amorphous SiO2-La2O3-B2O3 (molar ratio 65.8:19.5:14.8) by ML-r²SCAN (remark: a learned potential made the glass) -> static relative permittivity 9.3
TiTeF6 in P-1 by ML-HSE -> high-frequency relative permittivity 2.76